# Predictions of a model fitted to DFT for real and hypothetical materials (not calculations)

1. V2WS6 (No. 38): ML-r²SCAN+D4 estimated band gap 0.12 eV
2. NaIrCl4 (C2/m): ML-r²SCAN+rVV10 estimated band gap 1.86 eV
3. ZrMn16Cr7Os40 (No. 67): ML-DFT (r2SCAN) estimated band gap 0.00 eV
4. Y2FePtAl4 (Amm2): ML-DFT (r2SCAN) estimated band gap 0.00 eV
5. CsGa3Th3Te3 (P-31m): ML-r²SCAN+rVV10 estimated band gap 0.00 eV
6. AgGa2SbSe2 (No. 9): ML-r²SCAN+rVV10 estimated band gap 0.42 eV
7. Bi2Zn2S5 (C2/c): ML-r²SCAN+rVV10 estimated band gap 1.70 eV
8. Bi2Cd2Sc4Te4Se2S5 (No. 164): ML-r²SCAN+rVV10 estimated band gap 0.94 eV
9. Cs2GdYO4 (No. 164): ML-r²SCANh estimated band gap 4.07 eV
10. antiperovskite trisodium oxybromide: ML-r²SCAN+rVV10 estimated band gap 2.54 eV
11. BaSrMnS3 (Cmcm): ML-DFT (r2SCAN) estimated band gap 1.97 eV
12. Zr2TaCo2 (No. 139): ML-DFT (PBEsol) estimated band gap 0.00 eV
13. La3P2Se (No. 71): ML-r²SCAN+rVV10 estimated band gap 0.00 eV
14. Tl2UO6 (No. 60): ML-r²SCAN+rVV10 estimated band gap 1.55 eV
15. Zr2NiSi3 (No. 69): ML-DFT (r2SCAN) estimated band gap 0.00 eV
16. CaBe3Te4 (No. 166): ML-r²SCAN+rVV10 estimated band gap 1.12 eV